These calculated values have been blurred a little, so none is exact.

Approximate DFT-r2SCAN puts the lowest energy found relative to the nearest pair (charge +1, 3.64 Å apart) for O_N–Sc_Al in aluminium nitride at about 0.3 eV.
The approximate r²SCAN+rVV10 with HSE06 band edges data give the electron barrier from the lower sheet into the upper for monolayer GaS stacked on monolayer MgPSe3 as -0.17 eV.
System: the Ru(10-12) GB with O_i at site 1; functional: approximate r²SCAN (VASP, on a learned potential's structure, cutoff ev: 450, mesh ang: 32, semicore: True); segregation energy per defect: -2.7 eV.
Within approximate r²SCAN+rVV10 with HSE06 band edges, the hole barrier from the lower sheet into the upper for PbI2 on Sb2Te2Se (remark: this method failed a lab check: barrier for holes) comes to about 1.84 eV.
Note on F_O–P_Si in zircon-type hafnium(IV) silicate: binding energy (positive if they attract) (between neutral defects) with approximate DFT-HSE06 is about 4.13 eV.
We report the approximate r²SCAN+rVV10 with HSE06 band edges electron barrier from the lower sheet into the upper for monolayer AlOCl stacked on monolayer ZrS3 as 3.2 eV.
The short answer is that the approximate r²SCAN+rVV10 unrelaxed work of separation for monolayer ZrNCl on graphite is about 0.26 J/m².
For a system consisting of monolayer BiBrTe stacked on monolayer WSe2, the approximate r²SCAN+rVV10 with HSE06 band edges electron barrier from the lower sheet into the upper is -1.0 eV.
The transition level above valence band (-2/-4) obtained with approximate DFT-r2SCAN for Si_La–V_La in A-type lanthanum sesquioxide (remark: the host may rearrange around Si_La–v_La(-4); Si_La–v_La(-4) may not be converged; Si_La–v_La can rearrange into a lower defect) is 4.5 eV.
For the Zn0.6875Mg0.3125S0.25Se0.75/InGaP (37.5% In) interface, pseudomorphic on Ge(110), the approximate HSE06 + spin-orbit coupling hole barrier from the first layer into the second is about -0.9 eV.
